Estimates, from a fitted model

# ML-estimated electron affinity [eV]
Cu0.5Mg0.5O, 3.65
Rb2InI4Br, 3.42
Zn1.49Sn0.51N2, 4.31
As0.3P0.7, 3.97
Zn1.06Sn0.94N2, 4.60
ZrBr2.7455Cl0.4845, 4.58
S2O, 3.55
Li0.5Cu0.5Br, 2.65
Hg0.01Cd0.99Te, 4.60
Zn0.86Sn1.14N2, 4.63
Tl2Se3, 4.07
OTe, 4.29
BiH12C3O3N6F3, 2.65
AgBr2Rb, 2.86
Sn0.16Ga1.84O3, 4.40
Cs3IrBr6, 2.71
Cs2Se, 0.47
Er0.75Sm0.25N, 3.04
Zn0.85Sn1.15N2, 4.63
Pd0.0194Pt0.9506S2, 4.94
AgCCl3Mg2N2, 2.61
Pc SiH6CNCl3, 1.98
Li5SnCN2Cl3, 2.54
P6_3mc Zn1.48Sn0.52N2, 4.24